Note: every value here is a machine-learned estimate of the named method's result; none was calculated or measured. Some random noise has been added.

Estimated r2SCAN | the Cr(110)/VSi-ended V3Si(001) (A15 structure) junction incorporating 6.1e14 atoms/cm² of H (remark: not checked against measurements) | relaxed work of separation (impurity left on the energetically preferred surface) | 3.9 J/m²
System: the interface between Pb(111) and Al-ended 211 MAX-type Ti2AlC(0001) containing O impurities at 8.3e14 cm⁻² (remark: this method has passed no lab check, and failed one on pairs that react); functional: estimated r2SCAN+rVV10; relaxed work of separation (impurity left on the energetically preferred surface): about 0.6 J/m².
With exchange and correlation described by estimated r2SCAN, the interfacial segregation energy for the Ge-on-Si substitution sitting between the Gd3Si5 film and the Si(110) surface (remark: an idealized interface) is 0.13 eV.
System: W2C(111) (ζ-Fe2N structure) coated with Ag(111), with C at 6.1 atoms per nm² at the boundary (remark: not checked against measurements); functional: estimated r2SCAN; separation energy per unit area (after relaxation, impurity kept on the side that minimizes the energy): 1.14 J/m2.
Next is fluorite-type CaF2(111) coated with Pt3Sn(111), with 9.0 S atoms per square nanometre at the boundary (remark: this method failed a lab check: a work of adhesion's change between two substrates), where estimated r2SCAN+rVV10 puts the relaxed work of separation (impurity left on the energetically preferred surface) at 0.6 J/m².
With estimated r2SCAN, the segregation energy (best interface site versus semiconductor bulk, negative values favour pile-up) for one Na atom in an interstitial position at the interface between Pb (fcc) and Si(110) (remark: an idealized interface) is about -1.49 eV.
Checked the estimated HSE06 neutral complex binding energy for Si at a site normally held by Zn and one H atom in an interstitial position in adjacent positions in the ZnO (P63mc) lattice and got 0.51 eV.
[estimated r2SCAN] The segregation energy (negative when the best interface site is more stable than a site inside the semiconductor) for Se at a site normally held by Ge at the Ge(001) face beneath a layer of amorphous TiO2 (remark: an idealized interface; a learned potential made the glass) is about -1.55 eV.
The estimated r2SCAN+rVV10 number for the relaxed adhesion energy (work per area to split the interface, minimized over which surface keeps the impurity) of Ru(0001) in contact with rhombohedral perovskite-type LaAlO3(10-14) across an interface containing 6.6e14 atoms/cm² of Al (remark: this method failed a lab check: a work of adhesion's change between two substrates) is about 1.8 J/m².
Estimated HSE06 puts the binding energy for a single O interstitial and an interstitial Co atom in adjacent positions in the wurtzite AlN lattice (remark: all defects neutral) at 3.83 eV.
The estimated r2SCAN functional places the interfacial dopant segregation energy for a single Li interstitial where amorphous Sc0.9Hf0.1O1.55 meets Si(001) (remark: an idealized interface; a learned potential made the glass) at -2.1 eV.
The predicted interface segregation energy for an interstitial H atom at the buried interface of RhGe-covered Ge(001) (remark: an idealized interface), using estimated r2SCAN, is -1.91 eV.
At the estimated HSE06 level, the neutral-pair binding energy (positive when the pair is more stable than its separate neutral parts) for tetragonal SrTiO3 with La on the Sr sublattice sitting right next to substitutional Zn on the Sr site is 0.6 eV.
Going by estimated HSE06, the binding energy (neutral pair relative to its separate neutral parts, positive if bound) for the first-neighbour pair formed by one Be atom in place of a host Ga atom and a single Te atom replacing P in GaP (F-43m) should be about 2.7 eV.
